Estimates, from a fitted model

Columns: ML-estimated Debye characteristic temperature [K]; ML-estimated hardness [GPa]; ML-estimated enthalpy of formation [eV/atom]; ML-estimated thermal conductivity [W/(m K)]; ML-estimated bulk modulus [gigapascals]
Ni$_2$Mn$_{1.5}$As$_{0.5}$ is 348 3.72 -0.25 16.0 130
NbTiNd [Im-3m] is 201 2.08 0.01 9.2 71
Cu$_2$O$_3$ is 456 7.4 -0.48 13.2 120
LaCo2Ga2 [I4/mmm] is 291 4.40 -0.44 13.3 90
TmSiS is 356 5.9 -1.52 14.5 90
Zr2AlSi is 438 8.9 -0.81 21.3 120
Ru$_2$Ga$_2$O$_7$ is 554 15.3 -1.60 6.7 220
Co$_3$Zr$_4$Ce is 235 5.2 -0.30 6.7 100
GdBe4Zr8 is 316 5.1 -0.17 9.1 90
Ni$_6$W$_6$C$_{0.9}$N$_{0.1}$ is 408 13.3 -0.09 9.9 330
Pd$_7$Mg$_4$Si$_6$ is 345 7.3 -0.67 23.0 130
W$_6$Ni$_6$B is 416 14.3 -0.13 15.4 310
MnIr$_2$Si is 289 7.8 -0.54 17.5 260
Al$_9$Co$_2$Pr is 480 5.8 -0.43 39.1 100
Rb2Co3N24 is 253 2.06 0.40 2.23 20
BaV is 141 1.10 0.21 4.90 20
ErCuMnO6 is 396 5.5 -1.89 2.87 100
BiZnK is 171 1.16 -0.36 2.11 26
Sr$_2$HO is 299 2.66 -1.71 15.4 41
Te$_5$SO [Cmcm] is 153 1.24 -0.20 1.05 20
Ta$_{0.1}$W$_{0.9}$Te$_2$ is 148 2.37 -0.17 3.94 38
RuFe$_8$S$_8$ is 339 3.20 -0.53 3.07 90
La$_6$Ni$_4$Te$_4$W$_3$N$_{10}$ is 285 6.1 -1.08 3.77 110
PtNi$_4$Lu is 326 5.4 -0.44 28.4 170